Machine-learning estimates, not calculations

ML-r2SCAN+rVV10 gives a delafossite PtCoO2(0001)/antifluorite K2Te(111) junction (remark: this method failed a lab check: work of separation) a work of separation of 1.8 J/m².

ML-r2SCAN+rVV10 predicts that the AgMg(110)/TaSi2(10−11) interface (remark: this method has passed no lab check, and failed one on pairs that react) has a work of separation of 2.21 J/m².